1. ScCu5Zn2(101) surface [P4/mmm]: ML-RPBE adsorption energy of atomic hydrogen at the GGA-RPBE level -0.3 eV
2. LaY2MgC [P4/mmm], (102) surface: ML-RPBE adsorption energy of atomic sulfur at the GGA-RPBE level -3.5 eV
3. Zr6Sc3Nb3C11(11-20) surface [R3m]: ML-RPBE CO adsorption energy (RPBE) -2.3 eV
4. CaZnSi2O6(110) surface [C2/c]: ML-DFT-r2SCAN r2SCAN E_ad(H2O) -1.0 eV
5. Nb5Fe3(010) surface [Cmmm]: an ML model of the study of adsorption in HSE06+D4 (starting from r2SCAN's structures) adsorption energy E_ads of OH calculated using HSE06 with the D4 dispersion correction -2.0 eV
6. TiFeSb(001) surface [P4_2/mmc]: ML-RPBE adsorption energy of atomic hydrogen at the GGA-RPBE level -0.2 eV
7. Nb2Ni3Ge [P63/mmc], (20-23) surface: ML-DFT-r2SCAN r2SCAN E_ad(H2O) -0.9 eV
8. HgGeTe(102) surface [P2_1/m]: an ML model of the study of adsorption in HSE06+D4 (starting from r2SCAN's structures) adsorption energy E_ads of CO calculated using HSE06 with the D4 dispersion correction -0.2 eV
9. Y5GaSiS3 [Cm], (001) surface: an ML model of the study of adsorption in HSE06 (starting from r2SCAN's structures) adsorption energy E_ads of O at the HSE06 level -1.8 eV
10. Ga2InAs3(010) surface [Pmn2_1]: ML-RPBE adsorption energy of atomic nitrogen at the GGA-RPBE level 1.9 eV
11. Ta4Mn6In5N [I4/m], (001) surface: ML-DFT-r2SCAN r2SCAN E_ad(H2O) -0.4 eV
12. ZnTe [F-43m], (110) surface: an ML model of the study of adsorption in HSE06 (starting from r2SCAN+rVV10's structures) adsorption energy E_ads of S at the HSE06 level 0.7 eV
13. HfSiO [P4/nmm], (001) surface: ML-DFT-r2SCAN ΔE_H* (r2SCAN) 0.1 eV
14. ZrZnAl [Amm2], (413) surface: ML-DFT-r2SCAN r2SCAN E_ad(H2O) -1.0 eV
15. nickel monoboride(010) surface [Pnma]: ML-RPBE adsorption energy of atomic sulfur at the GGA-RPBE level -1.1 eV
16. Ti3Nb3W3C8(11-22) surface [P31m]: ML-RPBE adsorption energy of atomic hydrogen at the GGA-RPBE level -0.4 eV
17. AgZnAuSiTe2S2(100) surface [P2_1]: ML-RPBE adsorption energy of atomic hydrogen at the GGA-RPBE level 0.9 eV
18. Mg15Cr(11-22) surface [P-6m2]: ML-RPBE adsorption energy of atomic hydrogen at the GGA-RPBE level -0.1 eV
19. Ca2PdGe2(401) surface [C2/m]: ML-RPBE CO adsorption energy (RPBE) -0.7 eV
20. ZnNi2Rh2(001) surface [Cmcm]: ML-RPBE adsorption energy of atomic hydrogen at the GGA-RPBE level -0.4 eV
21. Ta2Ni2Ru(211) surface [P4/mbm]: ML-DFT-r2SCAN ΔE_O* (r2SCAN) -2.3 eV
22. Sr6CaMg5(010) surface [Cmmm]: ML-RPBE adsorption energy of atomic nitrogen at the GGA-RPBE level -1.1 eV
23. Ti2MoAl(101) surface [P4/mmm]: ML-RPBE adsorption energy of atomic oxygen at the GGA-RPBE level -2.5 eV
24. Bi2SnO4(11-1) surface [P2_1/c]: an ML model of the study of adsorption in HSE06+D4 (starting from r2SCAN's structures) adsorption energy E_ads of H2O calculated using HSE06 with the D4 dispersion correction -0.6 eV
25. AgAlSiTe4 [Imma], (011) surface: an ML model of the study of adsorption in HSE06+D4 (starting from r2SCAN+rVV10's structures) E_ads(H) from HSE06+D4 -0.4 eV
26. Y3HfAs4(110) surface [Cmmm]: ML-RPBE adsorption energy of atomic chlorine at the GGA-RPBE level -2.5 eV
27. Ir2FeSn(114) surface [I4/mmm]: an ML model of the study of adsorption in HSE06 (starting from r2SCAN's structures) CO adsorption energy (HSE06) -1.9 eV
28. AlPtO4(100) surface [I4_1md]: ML-RPBE adsorption energy of atomic hydrogen at the GGA-RPBE level -2.1 eV
29. YMg4S5 [I4/mmm], (101) surface: an ML model of the study of adsorption in HSE06+D4 (starting from r2SCAN's structures) E_ads(H) from HSE06+D4 -0.8 eV
30. Ni2MoH2(001) surface [I4/mmm]: ML-DFT-r2SCAN ΔE_N* (r2SCAN) -0.9 eV
31. Th2SiSb [Cmcm], (130) surface: an ML model of the study of adsorption in HSE06+D4 (starting from r2SCAN's structures) adsorption energy E_ads of CO calculated using HSE06 with the D4 dispersion correction -2.0 eV
32. CePd2Ge2(103) surface [I4/mmm]: ML-DFT-r2SCAN ΔE_O* (r2SCAN) -1.5 eV